Surrogate-model predictions (not first-principles results)

[ML-r2SCAN] NiAcPb2O8 (space group No. 15): low-frequency dielectric constant = 17.0
[ML-r2SCAN] TbBi2O4Cl (space group P4/mmm): low-frequency dielectric constant = 24.6
[ML-r2SCANh] Ta2Pd3S8 (space group No. 55): low-frequency dielectric constant = 11.8
[ML-r2SCAN] Li2SeO4 (space group No. 121): low-frequency dielectric constant = 4.69
[ML-r2SCAN+rVV10] Cs6InAs3 (space group No. 11): low-frequency dielectric constant = 13.8
[ML-r2SCAN+U and HSE06] Tl2HfO3 (space group No. 147): low-frequency dielectric constant = 17.4
[ML-r2SCAN+U and HSE06] LaRhMnSnO6 (space group No. 7): low-frequency dielectric constant = 18.4
[ML-r2SCAN] La2AlCrS6 (space group No. 14): low-frequency dielectric constant = 21.1
[ML-r2SCAN+U and HSE06] NiMo2O7 (space group No. 7): low-frequency dielectric constant = 14.0
[ML-r2SCAN] CaGa4O7 (space group No. 3): low-frequency dielectric constant = 9.0
[ML-r2SCAN and r2SCAN+rVV10] BaFe2GeSe6 (space group P21212): low-frequency dielectric constant = 13.9
[ML-r2SCAN and HSE06] Cu2LaO4 (space group No. 15): low-frequency dielectric constant = 13.6
[ML-r2SCAN] BiGaO3 (space group No. 8): low-frequency dielectric constant = 34.8
[ML-r2SCAN+rVV10] ZrGaCuBr6 (space group No. 89): low-frequency dielectric constant = 11.8
[ML-r2SCAN and r2SCAN+rVV10] C18H22N4O4 (space group No. 157): low-frequency dielectric constant = 3.73
[ML-r2SCAN] Ba2Mg(BO3)2 (space group No. 12): low-frequency dielectric constant = 11.4